# Machine-learning estimates for real and hypothetical materials

When I-42d CuAlSe2(110) on Fm-3m Mg2Ge(110) is calculated with ML-r²SCAN+rVV10 with HSE06 band edges, the valence offset (film less substrate) is -1.15 eV. When the neutral point defect $\mathrm{V_{Sb}}$ in AsLi$_4$O$_{12}$Sb$_3$ (#146) (antimony chemical potential at its upper limit) is calculated with ML-r²SCAN, the formation energy is 10.75 eV. When AlCNSi (#1) is calculated with ML-r²SCAN, the static dielectric constant is 9.4. We ran ML-r²SCAN+U on the BaO$_7$Si$_2$Sr$_2$(100) surface (#15) and found that its ionization energy is 4.70 eV. We ran ML-r²SCAN+rVV10 on non-crystalline Nb–P–Te (25 at.% Nb, 32 at.% P and 43 at.% Te) (remark: a learned potential made the glass) and found that its Young's modulus is 36.3 GPa. When B3As2P (Imm2) (at 300 K) is calculated with ML-r²SCAN, the isotopically pure lattice thermal conductivity is 293 W/(m K). We ran ML-HSE on LiS$_6$Ti$_3$ (#148) and found that its predicted band gap is 0.00 eV. We ran ML-r²SCAN on Ba$_3$MgH$_{24}$C$_{12}$O$_{32}$ (#74) and found that its mean linear thermal expansion at 300 K is 15.7 ppm/K. When a Ni$_3$Si/BP (110) stack is calculated with ML-r²SCAN with HSE06 band edges (remark: this method failed a lab check), the electron barrier is 1.32 eV. When an Y$_2$Au/InAlAs$_2$ (110) stack is calculated with ML-r²SCAN, the interface energy is -1.19 J/m². We ran ML-r²SCAN+D3 on non-crystalline Ge–Si–As–Te–Se (18 at.% Ge, 9 at.% Si, 27 at.% As, 34 at.% Te and 12 at.% Se) (remark: a learned potential made the glass) and found that its predicted gap without tail states is 1.19 eV. When non-crystalline Ag–Ge–Sb–Se (3 at.% Ag, 12 at.% Ge, 15 at.% Sb and 70 at.% Se) is calculated with ML-r²SCAN+rVV10 (remark: a learned potential made the glass), the density is 4.77 g/cm³.